* ScGe2(010)/AlAs(100), lattice match 2: ML-r²SCAN+rVV10 with HSE06 band edges (remark: this method failed a lab check) n-type SBH 0.92 eV
* Mn4Pt5Au15 (Pc), (010) surface: ML-r2SCAN E_surf 1.22 J/m²
* AlMoO4 (P-1): ML-HSE06 predicted band gap 1.99 eV
* W3VS (#129): ML-r2SCAN predicted band gap 0.00 eV
* a-La0.52Hf0.43Zr0.05O1.74: ML-r²SCAN+rVV10 (remark: a learned potential made the glass) density (d) 7.46 g cm⁻³
* In0.4375Ga0.5625As0.875P0.125/In0.375Al0.625As on GaAs(001): ML-HSE06 + spin-orbit coupling (remark: this method failed a lab check) band offset CBM(In0.375Al0.625As) − CBM(In0.4375Ga0.5625As0.875P0.125) 0.53 eV
* graphite/MoSSe monolayer (Se side down): ML-r²SCAN+rVV10 with HSE06 band edges (remark: this method failed a lab check) n-type SBH 0.88 eV
* Ni2Nd2Cl (#194): ML-r2SCAN shear modulus 21.3 GPa